Properties predicted by machine learning for materials that may not exist (not simulated directly):

Within ML-r2SCAN+rVV10, TiN(001) on Ta2O5(111) (B-type pentoxide structure) (remark: this method failed a lab check) is found to have a work of separation (WoS) of 1.27 J m-2. Within ML-r2SCAN+rVV10, the interface between Pb (111) and YSi (010) (remark: this method failed a lab check) is found to have a work of separation (WoS) of 1.34 J m-2. Within ML-r2SCAN+rVV10, the interface between Ca (001) and WO3 (001) (remark: this method failed a lab check) is found to have a work of separation (WoS) of 3.35 J m-2. Re(0001) on Ca-ended CaSnO3(010) (orthorhombic perovskite structure) was studied in ML-r2SCAN+rVV10 (remark: this method failed a lab check), where its work of separation (WoS) equals 1.20 J m-2. Within ML-r2SCAN+rVV10, the interface between Pd (001) and MoB2 (01−12) (remark: this method failed a lab check) is found to have a work of separation (WoS) of 4.15 J m-2. Within ML-r2SCAN+rVV10, K(110) on HfN(001) (rock salt structure) (remark: this method failed a lab check) is found to have a work of separation (WoS) of 0.51 J m-2. Within ML-r2SCAN+rVV10, Sc(0001) on MoSi2(110) (molybdenum disilicide structure) (remark: this method failed a lab check) is found to have a work of separation (WoS) of 3.78 J m-2. Within ML-r2SCAN+rVV10, NiAl(110) on CuAlO2(01−12) (delafossite structure) (remark: this method failed a lab check) is found to have a work of separation (WoS) of 1.16 J m-2. the interface between Al (111) and NaTaO3 (120) was studied in ML-r2SCAN+rVV10 (remark: this method failed a lab check), where its work of separation (WoS) equals 0.82 J m-2. Within ML-r2SCAN+rVV10, Pb(111) on La-ended La2SiO5(010) (X1 oxyorthosilicate structure) (remark: this method failed a lab check) is found to have a work of separation (WoS) of 0.49 J m-2. the interface between TiN (001) and zinc blende-type SiC (110) was studied in ML-r2SCAN+rVV10 (remark: this method failed a lab check), where its work of separation (WoS) equals 1.79 J m-2. the interface between Ag (111) and Mo2B (101) was studied in ML-r2SCAN+rVV10 (remark: this method failed a lab check), where its work of separation (WoS) equals 2.74 J m-2. Within ML-r2SCAN+rVV10, the interface between Ag (111) and rutile-type GeO2 (100) (remark: this method failed a lab check) is found to have a work of separation (WoS) of 0.59 J m-2. Within ML-r2SCAN+rVV10, the interface between CuZn (110) and Mo-terminated MoC (0001) (remark: this method failed a lab check) is found to have a work of separation (WoS) of 3.81 J m-2. Within ML-r2SCAN+rVV10, the interface between Cu3Au (111) and MgF2 (110) (remark: this method failed a lab check) is found to have a work of separation (WoS) of 0.54 J m-2. Within ML-r2SCAN+rVV10, the interface between Co (0001) and Ti2N (111) (remark: this method failed a lab check) is found to have a work of separation (WoS) of 3.45 J m-2.